Crystal, Symmetry, Case, Functional, Remark, Result
trigonal O₉Rh₂S₃, #164, T/K = 300, ML-r2SCAN meta-GGA, -, isotopically pure lattice thermal conductivity 6 W/(m K)
orthorhombic Ca₂NiRhV, #74, -, ML-r2SCAN meta-GGA, -, plasma frequency 3.0 eV
orthorhombic Al₁₂B₂Pt₁₂Rh, #44, -, ML-r2SCAN meta-GGA, -, predicted band gap 0.0 eV
amorphous La/Ta-doped SiO₂ (18 cation % La and 6 cation % Ta), -, -, ML-r2SCAN with HSE06's shift, a learned potential made the glass; this method failed a lab check, predicted Tauc gap 6.1 eV
triclinic O₆Ti₂Zr, #2, -, ML-r2SCAN+rVV10, -, energy of formation -3.5 eV/atom
cubic O₁₂SrTi₄Zn₃, #204, -, ML-r2SCAN meta-GGA, -, hole mass 1.9 m_e
tetragonal Cr₂O₄Si, #141, -, ML-r2SCAN+U and HSE06, -, electronic permittivity 3.8
tetragonal F₅Li₂NaOTi, #107, -, ML-r2SCAN meta-GGA, -, hole mass 5 m_e
Cd3Ni5Pb6F26, P-1, "(010) surface, from the bulk band edges", ML-r2SCAN+U+rVV10, -, ionization energy 6.8 eV
amorphous Zr37Se28Te35, -, -, ML-r2SCAN with HSE06's shift, a learned potential made the glass; this method failed a lab check, predicted Tauc gap 1.5 eV
Nb5P4, I4/m, (110) surface, ML-RPBE, -, adsorption energy of N by RPBE -0.1 eV
CoSn₂(110)/NdRhO₃(001) Schottky contact, -, -, ML-r2SCAN+rVV10 with HSE06 band edges, this method failed a lab check; 4f levels left out, electron barrier 1.0 eV
NiMg(SO4)2, P21/m, at 300 K, ML-r2SCAN meta-GGA, -, isotopically pure lattice thermal conductivity 5 W/(m K)
rhombohedral InSe(0001) covered by Na(100), -, -, ML-r2SCAN+rVV10, this method failed a lab check, work of separation 0.6 J/m²
CdTe(001) with an YSb overlayer, -, -, ML-r2SCAN meta-GGA, -, interface energy -0.2 J/m²
Tm2GaAs2, P4/nmm, -, ML-r2SCAN meta-GGA, 4f levels left out, predicted band gap 0.0 eV
"LaGaₓSc₁₋ₓO₃ (x = 0.75)/LaScO₃, (001) orientation, at the in-plane lattice constant of K₀.₅Na₀.₅TaO₃", -, -, an ML model of a dielectric-dependent hybrid+SOC, this method failed a lab check, hole barrier from the first layer into the second -0.1 eV
3C-SiC(001) with a ScP overlayer, -, -, ML-r2SCAN meta-GGA, -, interface energy 2.3 J/m²
"copper-aluminum-zirconium glass (77 at.% Cu, 13 at.% Al and 10 at.% Zr)", -, -, ML-r2SCAN meta-GGA, a learned potential made the glass; the modulus is about 15% above a fully relaxed glass's, Young's modulus 98 GPa
"amorphous aluminum-boron-nitrogen-hydrogen (10 at.% Al, 50 at.% B, 29 at.% N and 11 at.% H, mass density 2.801 g cm⁻³)", -, -, ML-r2SCAN+rVV10, a learned potential made the glass, formation energy -0.5 eV/atom
orthorhombic O₄Rh₂Sr, #59, -, ML-r2SCAN+U, -, mean electron mass 1.2 m_e
Dy3BeCrS7, P63, -, ML-TASK, 4f levels left out, predicted band gap 1.8 eV
Au3InO6, C2/m, -, ML-HSE06 hybrid DFT, -, predicted band gap 2.3 eV
Rb2Y4PuNpSn2Se12, P2/m, -, ML-r2SCAN+rVV10, -, bulk modulus 35 GPa
"ZnₓCd₁₋ₓSe (x = 0.375)/Al₀.₁₈₇₅Ga₀.₈₁₂₅As₀.₆₈₇₅Sb₀.₃₁₂₅, (110) orientation, at the in-plane lattice constant of AlAs", -, -, ML-HSE06+SOC, this method failed a lab check, electron barrier from the first layer into the second 0.6 eV
I4/mmm Y2BiO2(001) on R-3m Bi2Te3(0001), -, -, ML-r2SCAN+rVV10, this method failed a lab check, work of separation 1.6 J/m²
orthorhombic GaO₄Ta, #18, -, ML-r2SCAN meta-GGA, -, predicted band gap 3.8 eV
H21C12N7Cl6O7, P-1, -, ML-r2SCAN meta-GGA, -, electronic permittivity 2.7
KLiMoO4·H2O, Pbca, temperature: 300, ML-r2SCAN meta-GGA, -, mean lattice thermal conductivity with one isotope of each element at 300 K by the Boltzmann equation in r2SCAN 1.0 W/(m K)
Ru(0001) on BeO(10−10) (wurtzite structure), -, -, ML-r2SCAN+rVV10 with HSE06 band edges, -, electron barrier 5.5 eV
rhombohedral PdS₂, #166, fluorine at the sulfur position (F_S), ML-HSE06 hybrid DFT, further charges may be stable, transition level above valence band (0/-1) 1.1 eV
hexagonal Mn, #191, dilute Si impurity, ML-r2SCAN meta-GGA, -, heat of solution from its element -0.8 eV